Neural-network predictions:

Calculations on the GaCr3N2(11-20) surface (space group P63/mmc) with ML-r2SCAN yield a workfunction of 4.01 eV.
Calculations on Nb on La's site in BaLa2CdS5 (space group I4/mcm) (in the growth that favours it most) with ML-r2SCAN with HSE06 band edges (remark: further charges may be stable) yield a defect formation enthalpy with the Fermi energy at midgap of 1.64 eV.
With ML-r2SCAN, we obtain for SrWBa (space group C2/m) a formation energy of 0.19 eV per atom.
With ML-r2SCAN+rVV10 with HSE06 band edges, we obtain for single-layer α-In2Se3 (tetrahedral In down) in contact with NiTe2 (remark: this method failed a lab check) an n-type Schottky barrier height of 0.60 eV.
Calculations on Sr2CuF6 (space group Cmce) with ML-r2SCAN yield an ε_inf of 2.32.
Calculations on I4/mmm SrO2(001) on P4/nmm WO3(001) with ML-r2SCAN+rVV10 with HSE06 band edges yield a valence band offset ΔEv (positive if lower in WO3) of 1.15 eV.
Calculations on single-layer phosphorene in contact with Cr(110) with ML-r2SCAN+rVV10 with HSE06 band edges (remark: this method failed a lab check) yield an n-type Schottky barrier height of 0.63 eV.
Calculations on B on the Ge site (B_Ge) in chalcopyrite magnesium germanium arsenide with an ML model of the study of a defect (r2SCAN, against HSE06's band edges, with one trapped carrier's self-interaction removed) (remark: further charges may be stable) yield a defect formation energy (DFE) with EF at the center of the band gap, under defect-favoring growth conditions of 1.23 eV.
Calculations on the GdSi2/InAlP2(110) metal-semiconductor junction with ML-r2SCAN yield a γ_int of -0.29 J m⁻².
With ML-HSE06, we obtain for the BiTeSe(10-1) surface (space group C2/m) (from the bulk band edges) an ionization energy of 5.19 eV.
With ML-r2SCAN+rVV10, we obtain for non-crystalline Se58Ge29Si13 (remark: a learned potential made the glass) a formation energy of -0.24 eV per atom.
Calculations on the Fe2Nb3Si3(100) surface (space group P21/c) with ML-r2SCAN yield a workfunction of 4.53 eV.
Calculations on non-crystalline Al2O3-doped In2O3 (2 mol% Al2O3) with ML-r2SCAN+rVV10 (remark: a learned potential made the glass) yield a Young's modulus of elasticity of 110 GPa.
Calculations on a film of Os(0001) on V2C(110) (ζ-Fe2N structure) with ML-r2SCAN+rVV10 (remark: this method failed a lab check) yield a reversible work per unit area to separate the interface into two free surfaces of 4.94 J m⁻².
Calculations on GaAs1−xSbx (x = 0.4375)/GaAs1−xSbx (x = 0.375), strained to In0.375Ga0.625As (001) with ML-HSE06 + spin-orbit coupling (remark: this method failed a lab check) yield a conduction band offset ΔEc (positive if lower in GaAs0.5625Sb0.4375) of -0.05 eV.
With ML-r2SCAN, we obtain for K4MgW3O12 (space group Im-3m) a formation energy of -2.40 eV per atom.